Within ML-r²SCAN+rVV10 with HSE06 band edges, Se vacancy in AgIn2PSe2 (I-4m2) (remark: further charges may be stable) is found to have a transition level above valence band (0/-1) of 0.83 eV. Within ML-DD-RSH-CAM, a Li_Cd center in Cu₂CdSiTe₂Se₂ (Fmm2) (remark: further charges may be stable) is found to have a transition level above valence band (0/-1) of 0.02 eV. A Zr_Bi center in AgBi₃F₁₀ (Fm-3m) was studied in ML-r²SCAN with HSE06 band edges (remark: further charges may be stable), where its transition level above valence band (0/-1) equals 4.07 eV. Within ML-HSE06, Li on Mg's site in MgSiP2 (I-42d) (remark: further charges may be stable) is found to have a transition level above valence band (0/-1) of 0.22 eV. A V_Se center in Li₂In₂SiSe₆ (Cc) was studied in ML-r²SCAN with HSE06 band edges (remark: further charges may be stable), where its transition level above valence band (0/-1) equals 2.39 eV. A Se_Ge center in RbKGeSe₃ (P-1) was studied in ML-HSE06 (remark: further charges may be stable), where its transition level above valence band (0/-1) equals 1.77 eV. A V_Ag center in K₃Ag₃As₂ (R-3m) was studied in ML-r²SCAN+rVV10 with HSE06 band edges (remark: further charges may be stable), where its transition level above valence band (0/-1) equals 0.76 eV. Within ML-r²SCAN with HSE06 band edges, a N_P center in MgSnP₂O₇ (P-1) (remark: further charges may be stable) is found to have a transition level above valence band (0/-1) of 2.12 eV. Within ML-HSE06, Ga on Ge's site in GeSe2 (Fdd2) (remark: further charges may be stable) is found to have a transition level above valence band (0/-1) of 0.56 eV. A N_S center in Sr₂ZnS₃ (Pnma) was studied in ML-HSE06 (remark: further charges may be stable), where its transition level above valence band (0/-1) equals 1.23 eV. A Br_O center in Ca₂BiO₂(NbO₄) (Cmc2₁) was studied in ML-r²SCAN with HSE06 band edges (remark: further charges may be stable), where its transition level above valence band (0/-1) equals 3.84 eV. Within ML-r²SCAN with HSE06 band edges, N on O's site in Ba2Si3O8 (P21/c) (remark: further charges may be stable) is found to have a transition level above valence band (0/-1) of 2.27 eV. Within ML-HSE06, a N_S center in Sn₂S₃ (ditin trisulfide) (R-3) (remark: further charges may be stable) is found to have a transition level above valence band (0/-1) of 0.20 eV. Within ML-r²SCAN with HSE06 band edges, an Al_Hf center in HfGe₂O₆ (C2/c) (remark: further charges may be stable) is found to have a transition level above valence band (0/-1) of 1.66 eV. Within ML-r²SCAN with HSE06 band edges, a P_Se center in RbAu₃Se₂ (P3) (remark: further charges may be stable) is found to have a transition level above valence band (0/-1) of 0.78 eV. Li on Cd's site in BeCdSi2As4 (I-4) was studied in ML-r²SCAN+rVV10 with HSE06 band edges (remark: further charges may be stable), where its transition level above valence band (0/-1) equals 0.03 eV. Within ML-DD-RSH-CAM, a Ga_Sr center in Sr₂SiO₄ (distrontium silicate) (Cmc2₁) (remark: further charges may be stable) is found to have a transition level above valence band (0/-1) of 4.80 eV. A N_O center in La₂Ag₂O₂TeSe (P4mm) was studied in ML-r²SCAN with HSE06 band edges (remark: further charges may be stable), where its transition level above valence band (0/-1) equals 0.00 eV. Within ML-HSE06, a Sn_Th center in ThSnS₃ (Pnma) (remark: further charges may be stable) is found to have a transition level above valence band (0/-1) of 1.05 eV. A Co_Al center in CuAlS₂ (copper aluminum sulfide) (P-4m2) was studied in ML-r²SCAN with HSE06 band edges (remark: further charges may be stable), where its transition level above valence band (0/-1) equals 0.81 eV. A V_Al center in Na₃InAl₂Se₆ (I-4) was studied in ML-r²SCAN+rVV10 with HSE06 band edges (remark: further charges may be stable), where its transition level above valence band (0/-1) equals 1.33 eV. Within ML-r²SCAN with HSE06 band edges, a Sc_Zn center in RbZn₂(HPO₄)(PO₄) (P-1) (remark: further charges may be stable) is found to have a transition level above valence band (0/-1) of 5.36 eV. Within ML-DD-RSH-CAM, a Hᵢ center in Sr₆Pd₅O₁₅ (C2) (remark: further charges may be stable) is found to have a transition level above valence band (0/-1) of 2.62 eV. Within ML-DD-RSH-CAM, N on S's site in BaRh2Si4S6 (Pbca) (remark: further charges may be stable) is found to have a transition level above valence band (0/-1) of 0.40 eV. Within ML-HSE06, a Cu_Zn center in ordered Mg₀.₂₅Zn₀.₇₅S (P-43m) (remark: further charges may be stable) is found to have a transition level above valence band (0/-1) of 1.28 eV. A Cuᵢ center in ordered AgIn₀.₅Ga₀.₅S₂ (I-4) was studied in ML-HSE06 (remark: further charges may be stable), where its transition level above valence band (0/-1) equals 2.04 eV. Eu on La's site in LaSeF (P21/m) was studied in ML-r²SCAN with HSE06 band edges (remark: further charges may be stable), where its transition level above valence band (0/-1) equals 1.37 eV. A Sb_Pb center in PbGeS₂ (R3m) was studied in ML-r²SCAN+rVV10 with HSE06 band edges (remark: further charges may be stable), where its transition level above valence band (0/-1) equals 0.54 eV. Within ML-r²SCAN with HSE06 band edges, a K_Ba center in BaCa₂(CO₃)₂F₂ (Cmcm) (remark: further charges may be stable) is found to have a transition level above valence band (0/-1) of 1.58 eV. Within ML-r²SCAN+rVV10 with HSE06 band edges, a La_Se center in RbLaSe₂ (R-3m) (remark: further charges may be stable) is found to have a transition level above valence band (0/-1) of 2.68 eV. A Li_Ca center in Ca₄Bi₂O (I4/mmm) was studied in ML-HSE06 (remark: further charges may be stable), where its transition level above valence band (0/-1) equals 0.00 eV. A Li_Sr center in SrAgAsO₄ (Cmcm) was studied in ML-r²SCAN with HSE06 band edges (remark: further charges may be stable), where its transition level above valence band (0/-1) equals 1.18 eV.